ML-r²SCAN on a learned potential's paths predicts that Li migration by the vacancy mechanism in Li2C2 (space group Cmce) (path: the easiest) has a migration barrier of 0.3 eV.
ML-r²SCAN on a learned potential's paths predicts that O vacancy hopping in Sc2O2Te (space group I4/mmm) (ion charge: -2, path: the easiest) has a migration barrier of 1.0 eV.
ML-HSE06 on a learned potential's paths gives O vacancy hopping in lutetium orthoaluminate perovskite (ion charge: -2, path: the easiest) a migration barrier of 0.7 eV.
ML-r²SCAN on a learned potential's paths predicts that Cd diffusing interstitially in Cd3WN4 (space group Pmn21) (ion charge: 2, path: the easiest) has a migration barrier of 0.2 eV.
ML-HSE06 on a learned potential's paths predicts that Si diffusing interstitially in olivine-type Mn2SiSe4 (ion charge: 2, path: the easiest) has a migration barrier of 0.7 eV.
ML-r²SCAN on a learned potential's paths predicts that vanadium vacancy hopping in TiV2C (space group Cmmm) (path: the easiest) has a migration barrier of 1.7 eV.
ML-r²SCAN on a learned potential's paths predicts that Si migration by the vacancy mechanism in MnSi2 (space group I4/mmm) (path: the easiest) has a migration barrier of 0.5 eV.
ML-r²SCAN on a learned potential's paths predicts that O migration by the vacancy mechanism in NbO4C4 (space group P-3m1) (path: the easiest) has a migration barrier of 1.0 eV.
ML-r²SCAN on a learned potential's paths gives Tl vacancy hopping in LaTl3 (space group Pm-3m) (path: the easiest) a migration barrier of 0.4 eV.
ML-r²SCAN on a learned potential's paths gives Ga diffusing interstitially in gallium sesquioxide (space group Ia-3) (ion charge: 3, path: the easiest) a migration barrier of 1.2 eV.
ML-r²SCAN on a learned potential's paths gives Zn migration by the vacancy mechanism in Zn(NO3)2 (space group I-42d) (charge: 3, path: the easiest) a migration barrier of 1.0 eV.
ML-r²SCAN on a learned potential's paths predicts that In migration by the vacancy mechanism in Zr3In3Al2 (space group P-62m) (path: the easiest) has a migration barrier of 0.7 eV.
ML-r²SCAN+rVV10 on a learned potential's paths gives Sr diffusing interstitially in inverse perovskite Sr3GeO (space group Pnma) (ion charge: 2, path: the easiest) a migration barrier of 0.2 eV.
ML-r²SCAN+U+rVV10 on a learned potential's paths predicts that Na diffusing interstitially in Rb2NaCoCl6 (space group Immm) (ion charge: 1, path: the easiest) has a migration barrier of 0.4 eV.
ML-r²SCAN on a learned potential's paths gives K vacancy hopping in potassium yttrium tetrafluoride (space group P4/mmm) (ion charge: 2, path: the easiest) a migration barrier of 0.7 eV.
ML-r²SCAN+rVV10 on a learned potential's paths predicts that Sb diffusing interstitially in Ba2MgSb2 (space group Ibam) (path: the easiest) has a migration barrier of 0.5 eV.
ML-r²SCAN on a learned potential's paths predicts that Ca vacancy hopping in Ca2MoPtO6 (space group I41/a) (ion charge: 2, path: the easiest) has a migration barrier of 1.9 eV.
ML-r²SCAN+rVV10 on a learned potential's paths gives Li diffusing interstitially in LiHg5Cl11 (space group C2/m) (ion charge: 1, path: the easiest) a migration barrier of 0.6 eV.
ML-r²SCAN on a learned potential's paths predicts that Sb diffusing interstitially in Cs14InCu7Sb8 (space group P21/c) (path: the easiest) has a migration barrier of 0.6 eV.
ML-HSE06 on a learned potential's paths predicts that Cs migration by the interstitial mechanism in CsRb2Ho3Te6O24 (space group C2/m) (charge: 1, path: the easiest) has a migration barrier of 0.9 eV.
ML-r²SCAN on a learned potential's paths predicts that Te vacancy hopping in SbTe2 (space group P21/m) (path: the easiest) has a migration barrier of 0.5 eV.
ML-r²SCAN on a learned potential's paths gives In migration by the vacancy mechanism in Ta15In3Sn2C10 (space group Cm) (path: the easiest) a migration barrier of 0.9 eV.
ML-HSE06 on a learned potential's paths predicts that Ba diffusing interstitially in BaSnGe3O9 (space group P-6c2) (ion charge: 2, path: the easiest) has a migration barrier of 1.9 eV.
ML-HSE06 on a learned potential's paths predicts that Ba migration by the vacancy mechanism in Ba3Gd4O9 (space group R32) (charge: 2, path: the easiest) has a migration barrier of 1.2 eV.
ML-r²SCAN on a learned potential's paths predicts that Sr vacancy hopping in Sr3Hf2O7 (space group I4/mmm) (ion charge: 2, path: the easiest) has a migration barrier of 1.6 eV.
ML-HSE06 on a learned potential's paths gives Sr vacancy hopping in Sr5Si8O21 (space group C2/c) (ion charge: 2, path: the easiest) a migration barrier of 1.6 eV.
ML-r²SCAN on a learned potential's paths gives Fe vacancy hopping in Hf3Fe8Al (space group R3m) (path: the easiest) a migration barrier of 1.1 eV.
ML-r²SCAN on a learned potential's paths predicts that O vacancy hopping in strontium zincate (space group Cmcm) (ion charge: -2, path: the easiest) has a migration barrier of 0.8 eV.
ML-r²SCAN on a learned potential's paths predicts that Be diffusing interstitially in beryllium selenide (space group F-43m) (ion charge: 2, path: the easiest) has a migration barrier of 0.6 eV.
ML-r²SCAN+rVV10 on a learned potential's paths predicts that Ba diffusing interstitially in BaMgZnS3 (space group Cmcm) (ion charge: 1, path: the easiest) has a migration barrier of 1.0 eV.
ML-HSE06 on a learned potential's paths gives La vacancy hopping in Na3LaCe2Se6 (space group C2/m) (ion charge: 1, path: the easiest) a migration barrier of 2.2 eV.
ML-r²SCAN on a learned potential's paths predicts that O vacancy hopping in VP4O12 (space group P21) (ion charge: -2, path: the easiest) has a migration barrier of 0.8 eV.